Values estimated by a neural network for possibly hypothetical materials (not calculations):

CaNi3Sb2 [C2/m], (40-1) surface by ML-BEEF-vdW, on RPBE's structures => adsorption energy of CO by BEEF-vdW -1.7 eV
largely disordered CdPt on amorphous HfO2 by ML-DFT-r2SCAN (remark: a learned potential made the glass; this method failed a lab check) => effective work function 4.5 eV
Nb6P2N [C2/m], (131) surface by an ML model of the study of adsorption in HSE06 (starting from r2SCAN's structures) => adsorption energy of N by HSE06 -2.5 eV
LiAg2AsTeS3 [Pmn21], Ag vacancy, in the growth that favours it most by ML-r2SCAN with HSE06 band edges (remark: further charges may be stable) => formation energy with Fermi level in mid gap 0.3 eV